Estimates for ideal, clean interfaces

LaRu2(111) [Fd-3m] grown on Mg2PN3(100) [Cmc2_1] was studied in surrogate r2SCAN+rVV10 (remark: this method failed a lab check: work of separation), where its work of separation W_sep equals 1.6 J/m2.
Within surrogate r2SCAN+rVV10, R32 Ni3S2(10-11) on F-43m InP(110) (remark: this method failed a lab check: work of separation) is found to have a work of separation W_sep of 1.1 J/m2.
Li(100) [Im-3m] grown on Nb5Se4(110) [I4/m] was studied in surrogate r2SCAN+rVV10, where its work of separation W_sep equals 1.3 J/m2.
PdCoO2(0001) [R-3m] grown on CuInTe2(110) [I-42d] was studied in surrogate r2SCAN+rVV10 (remark: this method failed a lab check: work of separation), where its work of separation W_sep equals 2.5 J/m2.
Fd-3m YNi2(100) on P4/nmm PaAs2(001) was studied in surrogate r2SCAN+rVV10, where its work of separation W_sep equals 2.4 J/m2.
Within surrogate r2SCAN+rVV10, Ti3Ge(110) [I-4] grown on HfMo2(110) [Fd-3m] is found to have a work of separation W_sep of 4 J/m2.
Fm-3m Ir(111) on Fddd TiGe2(010) was studied in surrogate r2SCAN+rVV10, where its work of separation W_sep equals 4 J/m2.
Within surrogate r2SCAN+rVV10, an Al(111) coating on YPO4(100) (remark: this method failed a lab check: a work of adhesion's change between two substrates) is found to have a work of separation W_sep of 0.6 J/m2.
Within surrogate r2SCAN+rVV10, K(110) on B-ended NbB2(0001) (aluminium diboride structure) (remark: this method has passed no lab check, and failed one on pairs that react) is found to have a work of separation W_sep of 1.5 J/m2.
Within surrogate r2SCAN+rVV10, Fm-3m ScB12(110) on Pnma CaTiO3(100) (remark: this method failed a lab check: work of separation) is found to have a work of separation W_sep of 2.6 J/m2.
P-31m Ta2N(10-10) on Fd-3m YPt2(110) was studied in surrogate r2SCAN+rVV10, where its work of separation W_sep equals 3.5 J/m2.
CuMnAs(001) [P4/nmm] grown on K2UO4(001) [I4/mmm] was studied in surrogate r2SCAN+rVV10 (remark: this method failed a lab check: work of separation), where its work of separation W_sep equals 0.4 J/m2.